All results below come from a machine-learned surrogate that estimates what the named method would give; none is a calculation or measurement. Some random noise has been added.

We consider Au(001) on rutile-type IrO2(110) with F at 5.0 atoms per nm² between them (remark: this method has passed no lab check, and failed one on pairs that react), for which the surrogate r2SCAN+rVV10 film-substrate work of separation (including relaxation, with the impurity remaining on the surface where it is more stable) is 1.6 J/m2.
With the surrogate r2SCAN functional, the relaxed interfacial work of separation for the Ag(111)/SiO2(111) (α-cristobalite structure) boundary decorated with B at 2.9 atoms per nm² (remark: not checked against measurements) works out to about 0.4 J/m².
The table lists the surrogate r2SCAN+rVV10 relaxed work of separation (impurity left on the energetically preferred surface) for Pb(001) in contact with rock salt-type TaN(110) across an interface containing 12.9 atoms/nm² of Cr (remark: this method has passed no lab check, and failed one on pairs that react) as 2.2 J/m2.
According to surrogate r2SCAN, the work of separation (relaxed separated slabs minus the joined interface, per unit area, with the impurity on its preferred side) for Os(0001) deposited over S impurities at 1.3e15 cm⁻² on YF3(001) (β-YF3 structure) (remark: not checked against measurements) equals 0.29 J/m².
Q: What is the surrogate r2SCAN+rVV10 relaxed work of separation (impurity left on the energetically preferred surface) for TiO2(110) (rutile structure) covered first with 3.9 S atoms per square nanometre and then with Rh(001) (remark: this method failed a lab check: a work of adhesion's change between two substrates)? A: about 0.5 J/m².
Within the surrogate r2SCAN+rVV10 approximation, the relaxed separation energy per unit area for the Ag(001)-on-rock salt-type TiC(001) interface carrying 6.7e14 Mg atoms per square centimetre (remark: this method has passed no lab check, and failed one on pairs that react) takes the value 1.88 J/m2.
The relaxed film-substrate work of separation that surrogate r2SCAN+rVV10 assigns to a film of Be(0001) on rhombohedral MoB2-type MoB2(10-14) with a sheet density of 8.6e14 O atoms per cm² at the interface (remark: this method has passed no lab check, and failed one on pairs that react) is 1.25 J/m².
The value we adopt for the surrogate r2SCAN+rVV10 work of separation of the interface between Au(111) and rhombohedral trifluoride-type AlF3(11-20) containing 3.6e14 atoms/cm² of S (remark: this method failed a lab check: a work of adhesion's change between two substrates) is 0.29 J/m².
What does surrogate r2SCAN give for the relaxed interfacial work of separation of the Ru(0001)/fluorite-type SrF2(110) boundary decorated with Si at a coverage of 1/2 ML (remark: not checked against measurements)? 0.5 J/m².
Question: For an interface holding 12.4 atoms/nm² of B between CuPd(110) and X1 oxyorthosilicate-type La2SiO5(-101) (remark: this method failed a lab check: a work of adhesion's change between two substrates), what is the work of separation (relaxed, with the impurity staying on whichever surface gives the lower energy) in surrogate r2SCAN+rVV10? Answer: 1.57 J/m².
Applied to Ag(111)/Ta-ended tungsten carbide-type TaN(10-11) with Ti at a dose of 6.2e14 cm^-2 between film and substrate (remark: not checked against measurements), surrogate r2SCAN gives the work of adhesion (energy per area to part the interface into relaxed surfaces, leaving the impurity where the energy is lower) as about 2.6 J/m².
This section concerns In(101) deposited over Cl at a coverage of 0.71 ML on Al-ended 211 MAX-type V2AlC(0001) (remark: this method has passed no lab check, and failed one on pairs that react), whose interfacial work of separation in surrogate r2SCAN+rVV10 is about 0.3 J/m².
The value we adopt for the surrogate r2SCAN+rVV10 work of separation after relaxation of W(110) in contact with PtSi(111) (MnP structure) across an interface containing P at 0.17 monolayer coverage (remark: this method has passed no lab check, and failed one on pairs that react) is about 3.1 J/m².
For the Ag(001)/ζ-Fe2N-type Mo2C(111) boundary decorated with H impurities at 1.3e15 cm⁻² (remark: this method has passed no lab check, and failed one on pairs that react), surrogate r2SCAN+rVV10 gives the relaxed separation energy per unit area as 1.6 J/m2.
Turning to the Nb(110)/orthorhombic perovskite-type LaScO3(010) junction incorporating 6.1 C atoms per square nanometre (remark: this method failed a lab check: a work of adhesion's change between two substrates), the surrogate r2SCAN+rVV10 relaxed separation work (lower of the values for leaving the impurity on the film or on the substrate) amounts to 2.17 J/m².
Turning to the Pb(111)/Al-ended 211 MAX-type Ti2AlC(0001) junction incorporating 12.4 atoms/nm² of S (remark: this method has passed no lab check, and failed one on pairs that react), the surrogate r2SCAN+rVV10 work of adhesion (energy per area to part the interface into relaxed surfaces, leaving the impurity where the energy is lower) amounts to 0.73 J/m2.
